Surrogate-model predictions

- P6/mmm BaAg5(11-21) on Pnna SnWO4(010): ML-r2SCAN+rVV10 (remark: this method failed a lab check: work of separation) work of separation per unit area 1.24 J/m²
- Nb2Se(001) on CoAl(110): ML-r2SCAN+rVV10 work of separation per unit area 1.79 J/m²